Machine-learning estimates for real and hypothetical materials (not first-principles results).

a-Ge58Se26As16; an ML model of a learned potential; ρ: 4.78 g/cc